Estimates, from a fitted model

For each compound: ML-estimated polycrystalline Young's modulus [gigapascals]; ML-estimated bulk modulus [GPa]; ML-estimated melting point [kelvins]; ML-estimated rigidity modulus [GPa]
I$_2$V$_2$C$_3$N is 54, 34.0, 1214, 21.4
Ge0.25Si0.75O2.03H0.06 is 90, 48.0, 1280, 37.9
Si$_5$Rh$_6$ is 250, 205, 1708, 93
Zr$_3$SiC$_2$ is 300, 174, 2744, 123
Hf4TiP4C is 250, 165, 2560, 101
Cu$_4$La$_{10}$Sr$_3$O$_{22}$ is 160, 115, 2060, 63
Zr$_{0.84}$Y$_{0.16}$O$_{1.971}$ is 210, 176, 2311, 82
Nd2Ge2O7 is 150, 133, 1739, 56